La2YRh4Ga3 [P-4m2, #115]
functional: ML-DFT-r2SCAN
B0: 110 GPa

Mg2CoGa [P21/m, #11]
functional: ML-DFT-r2SCAN
B0: 62 GPa